ML estimates for possibly hypothetical materials

Calculations on monoclinic TlH2F3 in C2/c (at T = 300 K) with ML-r²SCAN yield an isotopically pure lattice thermal conductivity of 0.8 W/(m K).
Calculations on hexagonal Ru3Ca2O8 in P63mc (at T = 300 K) with ML-r²SCAN+U yield an isotopically pure lattice thermal conductivity of 6 W/(m K).
With ML-r²SCAN, we obtain for monoclinic PbZr3Ca3O10 in C2/m (at T = 300 K) an isotopically pure lattice thermal conductivity of 2.3 W/(m K).
With ML-r²SCAN, we obtain for cubic Ga16B3As17P2 in F-43m (temperature: 300) a mean lattice thermal conductivity with one isotope of each element at 300 K by the Boltzmann equation in r2SCAN of 27 W/(m K).
Calculations on orthorhombic Ba3BP3 in Cmce with ML-r²SCAN yield a mean lattice thermal conductivity with one isotope of each element at 300 K by the Boltzmann equation in r2SCAN of 1.2 W/(m K).
With ML-r²SCAN+rVV10, we obtain for monoclinic ZrHfK2Cs2Br12 in Pm (at T = 300 K) an isotopically pure lattice thermal conductivity of 0.24 W/(m K).
With ML-r²SCAN, we obtain for monoclinic TiPt3O8 in P2/m (temperature: 300) a mean lattice thermal conductivity with one isotope of each element at 300 K by the Boltzmann equation in r2SCAN of 32 W/(m K).
With ML-r²SCAN, we obtain for tetragonal CuYF4 in I41/a (at T = 300 K) an isotopically pure lattice thermal conductivity of 1.8 W/(m K).
Calculations on cubic CuScLi6S6 in I-43m (at T = 300 K) with ML-r²SCAN+rVV10 yield an isotopically pure lattice thermal conductivity of 3.2 W/(m K).
With ML-r²SCAN, we obtain for orthorhombic TbLaSNF in Cmcm (at T = 300 K) an isotopically pure lattice thermal conductivity of 5 W/(m K).
Calculations on spinel Co2ZnO4 with ML-r²SCAN yield a mean lattice thermal conductivity with one isotope of each element at 300 K by the Boltzmann equation in r2SCAN of 62 W/(m K).
With ML-r²SCAN+rVV10, we obtain for tetragonal GaInSb2 in P-4m2 a mean lattice thermal conductivity with one isotope of each element at 300 K by the Boltzmann equation in r2SCAN of 14 W/(m K).
Calculations on InAsO3 in Pnma (temperature: 300) with ML-r²SCAN yield a mean lattice thermal conductivity with one isotope of each element at 300 K by the Boltzmann equation in r2SCAN of 8 W/(m K).
With ML-r²SCAN+rVV10, we obtain for rhombohedral IrTe6Br3 in R-3c (at T = 300 K) an isotopically pure lattice thermal conductivity of 1.1 W/(m K).
With ML-r²SCAN, we obtain for hexagonal CuHo3GeO7 in P63 (at T = 300 K) an isotopically pure lattice thermal conductivity of 2.3 W/(m K).
Calculations on orthorhombic Ag2GeO3 in P212121 (temperature: 300) with ML-r²SCAN yield a mean lattice thermal conductivity with one isotope of each element at 300 K by the Boltzmann equation in r2SCAN of 1.3 W/(m K).